Machine-learning estimates, not calculations

According to ML-estimated r²SCAN+rVV10, TbZn(100) on a Hf<sub>2</sub>Te(001) substrate has a work of separation W<sub>sep</sub> of 1.99 J/m^2. According to ML-estimated r²SCAN+rVV10, a film of antimony(0001) on rock salt-structured titanium nitride (001) (remark: this method has passed no lab check, and failed one on pairs that react) has a work of separation W<sub>sep</sub> of 0.71 J/m^2. At the ML-estimated r²SCAN+rVV10 level, LaGa<sub>2</sub>(10-12) on a Cu<sub>2</sub>ZnGeTe<sub>4</sub>(001) substrate (remark: this method failed a lab check: work of separation) shows a work of separation W<sub>sep</sub> of 2.23 J/m^2. According to ML-estimated r²SCAN+rVV10, strontium sulfide (100) on a PbBi<sub>2</sub>S<sub>4</sub>(001) substrate has a work of separation W<sub>sep</sub> of 0.39 J/m^2. According to ML-estimated r²SCAN+rVV10, PtAl(111) on a dirhodium phosphide (111) substrate has a work of separation W<sub>sep</sub> of 3.41 J/m^2. At the ML-estimated r²SCAN+rVV10 level, Mo<sub>2</sub>GaC(10-12) on an indium(001) substrate shows a work of separation W<sub>sep</sub> of 1.95 J/m^2. At the ML-estimated r²SCAN+rVV10 level, TaRuSb(100) on a strontium hydride bromide (001) substrate shows a work of separation W<sub>sep</sub> of 0.69 J/m^2. At the ML-estimated r²SCAN+rVV10 level, holmium monotelluride (100) on a sodium(100) substrate shows a work of separation W<sub>sep</sub> of 0.6 J/m^2. According to ML-estimated r²SCAN+rVV10, monoclinic hafnium oxide (10-1) on a lithium zinc nitride (100) substrate has a work of separation W<sub>sep</sub> of 1.89 J/m^2. At the ML-estimated r²SCAN+rVV10 level, RbPrSe<sub>2</sub>(10-11) on a SrMg<sub>2</sub>Sb<sub>2</sub>(0001) substrate shows a work of separation W<sub>sep</sub> of 0.41 J/m^2. According to ML-estimated r²SCAN+rVV10, copper dialuminide (211) on a KYS<sub>2</sub>(10-14) substrate (remark: this method failed a lab check: work of separation) has a work of separation W<sub>sep</sub> of 0.87 J/m^2. According to ML-estimated r²SCAN+rVV10, YCuS<sub>2</sub>(100) on a titanium dioxide (100) (P4<sub>2</sub>/mnm) substrate has a work of separation W<sub>sep</sub> of 0.83 J/m^2. According to ML-estimated r²SCAN+rVV10, Mo<sub>3</sub>B<sub>2</sub>(100) on a tetracalcium trialuminate (100) substrate (remark: this method failed a lab check: work of separation) has a work of separation W<sub>sep</sub> of 1.6 J/m^2. According to ML-estimated r²SCAN+rVV10, tantalum diantimonide (001) on a Ga<sub>2</sub>AsP(001) [zincblende (100)] substrate (remark: this method failed a lab check: work of separation) has a work of separation W<sub>sep</sub> of 2.01 J/m^2. According to ML-estimated r²SCAN+rVV10, a film of lanthanum(111) on α-MoB-structured molybdenum monoboride (112) (remark: this method has passed no lab check, and failed one on pairs that react) has a work of separation W<sub>sep</sub> of 3.14 J/m^2. According to ML-estimated r²SCAN+rVV10, HoTl(110) on a chromium tetraboride (101) substrate has a work of separation W<sub>sep</sub> of 2.82 J/m^2. According to ML-estimated r²SCAN+rVV10, Im-3m Mo(100) on R-3m NaLuS2(10-14) (remark: this method failed a lab check: work of separation) has a work of separation W<sub>sep</sub> of 1.53 J/m^2. At the ML-estimated r²SCAN+rVV10 level, niobium monoboride (010) on a lead chloride (100) substrate (remark: this method failed a lab check: work of separation) shows a work of separation W<sub>sep</sub> of 1.53 J/m^2. At the ML-estimated r²SCAN+rVV10 level, P4/mbm V3B2(100) on P6/mmm TiB2(10-11) shows a work of separation W<sub>sep</sub> of 4.65 J/m^2. At the ML-estimated r²SCAN+rVV10 level, LaPt<sub>2</sub>(111) on a Zn<sub>2</sub>PN<sub>3</sub>(100) substrate (remark: this method failed a lab check: work of separation) shows a work of separation W<sub>sep</sub> of 1.84 J/m^2. According to ML-estimated r²SCAN+rVV10, mercury polonide (100) on a ruthenium dioxide (101) substrate has a work of separation W<sub>sep</sub> of 0.86 J/m^2. At the ML-estimated r²SCAN+rVV10 level, lutetium monosulfide (100) on a Cu<sub>3</sub>VS<sub>4</sub>(100) substrate (remark: this method failed a lab check: work of separation) shows a work of separation W<sub>sep</sub> of 1.42 J/m^2. At the ML-estimated r²SCAN+rVV10 level, pentavanadium trisilicide (110) on a zinc selenide (110) substrate (remark: this method failed a lab check: work of separation) shows a work of separation W<sub>sep</sub> of 2.15 J/m^2. At the ML-estimated r²SCAN+rVV10 level, BaCu<sub>2</sub>Se<sub>2</sub>(100) on a beryllium sulfide (110) substrate shows a work of separation W<sub>sep</sub> of 0.54 J/m^2. According to ML-estimated r²SCAN+rVV10, Sc<sub>3</sub>InN(110) on a La<sub>2</sub>TiO<sub>5</sub>(001) substrate (remark: this method failed a lab check: work of separation) has a work of separation W<sub>sep</sub> of 1.95 J/m^2. At the ML-estimated r²SCAN+rVV10 level, LaNi<sub>2</sub>(100) on an indium(110) substrate shows a work of separation W<sub>sep</sub> of 2.4 J/m^2. At the ML-estimated r²SCAN+rVV10 level, CaAg(111) on a barium fluoride (110) substrate (remark: this method failed a lab check: work of separation) shows a work of separation W<sub>sep</sub> of 0.69 J/m^2. According to ML-estimated r²SCAN+rVV10, rhodium monotelluride (10-10) on a cadmium(10-11) substrate has a work of separation W<sub>sep</sub> of 1.16 J/m^2. According to ML-estimated r²SCAN+rVV10, Pmn21 WTe2(001) on R-3m CaGa2As2(10-14) (remark: this method failed a lab check: work of separation) has a work of separation W<sub>sep</sub> of 0.41 J/m^2. According to ML-estimated r²SCAN+rVV10, CsS(101) on a zinc telluride (100) substrate has a work of separation W<sub>sep</sub> of 0.45 J/m^2. According to ML-estimated r²SCAN+rVV10, actinium dihydride (111) on a PtAl(100) substrate has a work of separation W<sub>sep</sub> of 2.09 J/m^2. According to ML-estimated r²SCAN+rVV10, ruthenium aluminide (100) on a calcium sulfide (100) substrate (remark: this method failed a lab check: work of separation) has a work of separation W<sub>sep</sub> of 1.87 J/m^2.